glassy Ge23S42Te35 / ML-r2SCAN+rVV10 (remark: a learned potential made the glass) / formation energy -0.1 eV/atom
bismuth (0001) in contact with corundum-type indium oxide (11−20) / ML-r2SCAN+rVV10 with HSE06 band edges / electron barrier -0.4 eV
CoCO3 in R-3c / ML-r2SCAN+U / hole mass 4 m_e
orthorhombic Bi1 Na1 Te2 in No. 38 / ML-DFT-r2SCAN / electronic permittivity by r2SCAN 18
glassy Ga11Se69Si20 / ML-r2SCAN+D3 (remark: a learned potential made the glass) / estimated gap without tail states 1.9 eV
orthorhombic B1 Ti3(201) slab in No. 62 / ML-DFT-r2SCAN / work function 3.8 eV
hafnium diselenide (0001) with a silicon ditelluride (0001) overlayer / ML-r2SCAN+rVV10 (remark: this method failed a lab check) / work of separation 0.3 J/m²
orthorhombic S12 Se3 Si2 Ti1 in No. 33 / ML-DFT-r2SCAN / electronic permittivity 5.6
rhombohedral Nd1 O3 Sc1 in No. 161 / ML-r2SCAN+rVV10 / formation energy -3.8 eV per atom
Cu with P in solid solution (550 K) / ML-DFT-r2SCAN / free energy of segregation to grain boundaries -0.9 eV
orthorhombic Cd4 S3 Se1 in No. 31, Ag_Cd / an ML model of the study of a defect (r2SCAN+rVV10, against HSE06's band edges, with one trapped carrier's self-interaction removed) (remark: further charges may be stable) / defect's formation energy in mid-gap, under the growth that favours it 0.7 eV
amorphous Zn57Al30Sn13 oxide / ML-r2SCAN+rVV10 (remark: a learned potential made the glass) / density 5.0 g/cm³
Pd5B2 (201) contact to nickel oxide (100), coincidence cell 2 / ML-r2SCAN+rVV10 with HSE06 band edges (remark: this method failed a lab check) / electron barrier 2.7 eV
glassy Ge21Se36Si30Te13 / ML-r2SCAN+rVV10 (remark: a learned potential made the glass) / Young's modulus 29 GPa
trigonal Cs1 P3 Pa2 in No. 164, P/Pa site exchange, charge: 0 / ML-r2SCAN+rVV10 / energy to exchange two nearby atoms 5.2 eV
orthorhombic Na2 Np1 O7 Te1 in No. 40 / ML-DFT-r2SCAN / static dielectric constant 11